ML-r2SCAN meta-GGA gives TaSe4 (No. 124) a cohesive energy of 4.18 eV/atom.
ML-r2SCAN meta-GGA predicts that Y6Al5Sn (No. 65) has a highest plasma frequency of 3.59 eV.